Machine-learning estimates, not calculations

* P-6m2 WC(10-11) on Pnma FeB(001): ML-predicted r2SCAN+rVV10 work of separation 4.04 J/m²
* Nb2Se (001) with a Ta3B2 (111) overlayer: ML-predicted r2SCAN+rVV10 work of separation 2.88 J/m²
* K3AuO (110) with a Dy2O3 (110) overlayer: ML-predicted r2SCAN+rVV10 work of separation 0.92 J/m²
* Ir2Si (010) with a TiSi2 (021) [Cmcm] overlayer: ML-predicted r2SCAN+rVV10 work of separation 3.92 J/m²
* P4/nmm NdOBr(001) on Cmce KO(111): ML-predicted r2SCAN+rVV10 work of separation 0.21 J/m²
* Cmmm Nb5B6(010) on P63/mmc Nb2GaC(0001): ML-predicted r2SCAN+rVV10 work of separation 4.68 J/m²
* Co2FeSi (110) with a Mo3Ga (110) overlayer: ML-predicted r2SCAN+rVV10 work of separation 5.54 J/m²
* Pm-3m TbZn(100) on Pmmn Cu3Al(001): ML-predicted r2SCAN+rVV10 work of separation 2.97 J/m²
* SrSn (010) with a Ru (10-10) overlayer: ML-predicted r2SCAN+rVV10 work of separation 2.15 J/m²
* cubic NbN (100) with a hexagonal Co (0001) overlayer: ML-predicted r2SCAN+rVV10 work of separation 2.93 J/m²
* Sc (0001)/TiAl-terminated Ti3AlC (001): ML-predicted r2SCAN+rVV10 (remark: this method has passed no lab check, and failed one on pairs that react) work of separation 3.02 J/m²
* ScAlN2 (010) [wurtzite (10-10)] with a LiZnN (110) overlayer: ML-predicted r2SCAN+rVV10 work of separation 2.29 J/m²
* Ba2ZnAs2 (110) with a Ca (110) overlayer: ML-predicted r2SCAN+rVV10 (remark: this method failed a lab check: work of separation) work of separation 0.82 J/m²
* TbNiSb (100) with a TaMoN (001) overlayer: ML-predicted r2SCAN+rVV10 (remark: this method failed a lab check: work of separation) work of separation 1.85 J/m²
* CuGaTe2 (110) with a ThRh3 (110) overlayer: ML-predicted r2SCAN+rVV10 (remark: this method failed a lab check: work of separation) work of separation 2.68 J/m²
* SnO (001) with a TiAl (110) overlayer: ML-predicted r2SCAN+rVV10 (remark: this method failed a lab check: work of separation) work of separation 0.97 J/m²